Calculated results with some random noise added

Q: What does approximate HSE06 give for the nearest-neighbour configuration of one N atom in an interstitial position and interstitial N in 2H-AlN?
A: The Fermi-level-dependent binding energy at the valence band's top is 0.58 eV.

Q: What does approximate HSE06 give for a nearest-neighbor pair of interstitial O and Ti at a Si site in 4H-SiC?
A: The binding energy of the complex formed via Ti_Si(0) + O_i(-2) → Ti_Si–O_i(-2) is 1.09 eV.